{"formula": "NbSe2(0001) (P6_3/mmc)/ZnCN2(110) (I-42d) interface", "xc": "ML-r2SCAN+rVV10", "remark": "this method failed a lab check", "separation work [J m⁻²]": 0.3}
{"formula": "NiAsSe", "sg": "P2_13, #198", "xc": "ML-DFT (r2SCAN)", "remark": "without LO-TO splitting", "top zone-centre optical mode [cm⁻¹]": 250}
{"formula": "amorphous silicon lanthanum magnesium oxynitride (La/(Si+La+Mg) = 0.08, Mg/(Si+La+Mg) = 0.06, N/(N+O) = 0.33)", "xc": "an ML model of a learned potential", "density [g/cm3]": 3.0}
{"formula": "amorphous hafnium lanthanum oxynitride (La/(Hf+La) = 0.44, N/(N+O) = 0.5)", "xc": "ML-r2SCAN+rVV10", "remark": "a learned potential made the glass", "E-modulus [GPa]": 106}
{"formula": "LaZn5/c-BN(001)", "xc": "ML-r2SCAN with HSE06 band edges", "remark": "this method failed a lab check", "Schottky barrier height for electrons [eV]": 3.3}
{"formula": "SnCa2O4", "sg": "Fd-3m, #227", "case": "T/K = 300", "xc": "ML-r2SCAN+U", "monoisotopic lattice thermal conductivity [W/m·K]": 18}
{"formula": "amorphous C95Hf5 at 3.483 g/cm³", "xc": "ML-r2SCAN+rVV10", "remark": "a learned potential made the glass", "E-modulus [GPa]": 717}
{"formula": "Au2Bi2La6SrO16", "sg": "P-1, #2", "xc": "ML-DFT (r2SCAN)", "average electron effective mass [m_0]": 2.2}
{"formula": "MnY2O5", "sg": "Pnma, #62", "case": "T/K = 300", "xc": "ML-DFT (r2SCAN)", "monoisotopic lattice thermal conductivity [W/m·K]": 10}
{"formula": "Cr4N5", "sg": "P-1", "case": "(001) surface", "xc": "ML-DFT (r2SCAN)", "specific surface energy [J m⁻²]": 1.1}
{"formula": "amorphous Pb0.5Ti0.5O1.5", "xc": "ML-DFT (r2SCAN)", "remark": "a learned potential made the glass", "static dielectric constant ε_0": 25}
{"formula": "Fe6Ti3Zr3Si7", "sg": "P4/mmm, #123", "case": "neutral vacancy on the Si sublattice, at the Si-rich extreme", "xc": "ML-DFT (r2SCAN)", "E_form [eV]": 2.9}
{"formula": "Mg2MnWO6", "sg": "P21/c", "case": "(100) surface", "xc": "ML-r2SCAN+U", "specific surface energy [J m⁻²]": 1.1}
{"formula": "amorphous Si0.71Al0.19Y0.1O1.86", "xc": "ML-DFT (r2SCAN)", "remark": "a learned potential made the glass", "formation energy E_f [eV atom⁻¹]": -3.0}
{"formula": "Zn2In21GeRh3F24", "sg": "I-4, #82", "case": "T/K = 300", "xc": "ML-DFT (r2SCAN)", "monoisotopic lattice thermal conductivity [W/m·K]": 0.9}
{"formula": "K7H18C2Br3N10", "sg": "Fmm2, #42", "xc": "an ML model of an optimally tuned hybrid with spin-orbit coupling", "estimated bandgap energy [eV]": 7.0}
{"formula": "La3AuO6", "sg": "P2/m", "case": "at 300 K", "xc": "ML-DFT (r2SCAN)", "monoisotopic lattice thermal conductivity [W/m·K]": 5}
{"formula": "amorphous SiO2/HfO2 with an oxide layer of 75% Y and 25% In", "xc": "ML-DFT (r2SCAN)", "remark": "a learned potential made the glass; this method failed a lab check; the HfO2 is largely crystalline", "threshold-voltage change (ΔV_TH) [V]": -0.33}
{"formula": "CdGeAsP", "sg": "I2_12_12_1, #24", "case": "Fe-on-Cd substitution", "xc": "ML-hybrid DFT (HSE06)", "remark": "further charges may be stable", "(0/+) level relative to the valence band maximum [eV]": 0.0}
{"formula": "TiO1.71N0.19–InAlAs2 interface", "xc": "ML-r2SCAN with hybrid band edges", "remark": "a learned potential made the glass; this method failed a lab check", "ΔE_c (Ti1O1.71N0.19 relative to InAlAs2) [eV]": 0.2}
{"formula": "Hf4SrN5", "sg": "I4/m, #87", "xc": "ML-DFT-PBEsol", "bulk modulus B_0 [GPa]": 231}
{"formula": "V3Ir/6H-SiC(000-1)", "xc": "ML-r2SCAN with HSE06 band edges", "remark": "this method failed a lab check", "Schottky barrier height for electrons [eV]": 1.2}
{"formula": "ZnCo5Mg2B2", "sg": "P4/mbm, #127", "xc": "ML-DFT (r2SCAN)", "ω_p [eV]": 2.7}
{"formula": "Zr3GeO8(103) (I-42m) contacted by NbSi2(0001) (P6_222)", "xc": "ML-r2SCAN+rVV10 with HSE06 band edges", "remark": "this method failed a lab check", "Schottky barrier height for electrons [eV]": 1.8}